Surrogate-model predictions

estimated r2SCAN+rVV10 gives TaO$_2$(100) deposited on Y$_2$C(0001) a work of separation of 2.41 J/m2.
estimated r2SCAN+rVV10 gives P63/mmc Ta2GaC(0001) on I4/mmm ZrH2(112) a work of separation of 2.89 J/m2.
estimated r2SCAN+rVV10 predicts that VIr$_3$(100) deposited on ThO$_2$(110) (remark: this method failed a lab check: work of separation) has a work of separation of 2.05 J/m2.
estimated r2SCAN+rVV10 predicts that the Pt$_3$Sn(111)/B-terminated ScB$_2$(11$\bar{2}$1) interface (remark: this method has passed no lab check, and failed one on pairs that react) has a work of separation of 3.8 J/m2.
estimated r2SCAN+rVV10 gives RuGe(100) deposited on CaO$_2$(001) a work of separation of 3.21 J/m2.
estimated r2SCAN+rVV10 predicts that PtAl(110) deposited on Nb$_3$Si$_2$(100) has a work of separation of 4.21 J/m2.
estimated r2SCAN+rVV10 predicts that Ni$_3$Si(111) deposited on SrMg(100) has a work of separation of 2.38 J/m2.
estimated r2SCAN+rVV10 gives Sc$_2$C(01$\bar{1}$1) deposited on PbI$_2$(0001) (remark: this method failed a lab check: work of separation) a work of separation of 1 J/m2.
estimated r2SCAN+rVV10 gives Imm2 Cu2SnTe3(101) on P63/mmc Ti(0001) a work of separation of 2.85 J/m2.
estimated r2SCAN+rVV10 predicts that TiRu(110) deposited on cubic TaN(100) has a work of separation of 3.59 J/m2.
estimated r2SCAN+rVV10 gives Fm-3m VN(100) on F-43m LuNiSb(100) (remark: this method failed a lab check: work of separation) a work of separation of 1.78 J/m2.
estimated r2SCAN+rVV10 gives LuMg(110) deposited on Mg(10$\bar{1}$0) a work of separation of 1.8 J/m2.
estimated r2SCAN+rVV10 predicts that BaHfN$_2$(001) deposited on AlInAs$_2$(112) [zincblende (110)] has a work of separation of 0.6 J/m2.
estimated r2SCAN+rVV10 gives Ti$_3$SiC$_2$(0001) deposited on hexagonal MoS$_2$(0001) (remark: this method failed a lab check: work of separation) a work of separation of 3.01 J/m2.
estimated r2SCAN+rVV10 predicts that Ta(110) deposited on CdSnAs$_2$(110) (remark: this method failed a lab check: work of separation) has a work of separation of 2.72 J/m2.
estimated r2SCAN+rVV10 gives R-3 MgTiO3(0001) on P6322 BaAl2O4(0001) a work of separation of 2.64 J/m2.